Machine-learning estimates, not calculations

Calculations on R-3m PdCoO2(01-15) on P21/m TiS3(001) with ML-estimated r²SCAN+rVV10 (remark: this method failed a lab check: work of separation) yield a work of separation W_sep of 1.21 J/m2.
Calculations on GeO2(100) (rutile type) with an Y(0001) overlayer with ML-estimated r²SCAN+rVV10 (remark: this method failed a lab check: a work of adhesion's change between two substrates) yield a work of separation W_sep of 4.52 J/m2.